Throughout this document, values are a machine-learned model's estimates of what the named functional would produce, not calculations or measurements. Some random noise has been added.

ML-predicted hybrid DFT (HSE06) predicts the complex binding energy (neutral defects, energy cost of separating the pair) for a F substitutional on As next to a Ti substitutional on Al (F_As–Ti_Al) in aluminium arsenide to be 0.14 eV.
When a Ca substitutional on Ga next to a Ga vacancy in CuAu-I ordered InGaAs2 (alloy in an ordered configuration) is treated with ML-predicted hybrid DFT (HSE06), the pairing energy for neutral pair from neutral constituents (positive means attraction) is about 1.5 eV.
ML-predicted DFT (r2SCAN) dopant segregation energy for Nb at an interstitial site in the interfacial region of ZrGe (FeB type)/SiGe(110) (remark: an idealized interface): -1.30 eV.
System: the Ag(001)/Al-terminated Ti₂AlC(0001) stack with 0.91 ML of Cr between the layers (remark: not checked against measurements); functional: ML-predicted DFT (r2SCAN); relaxed work of separation: about 2.0 J/m^2.
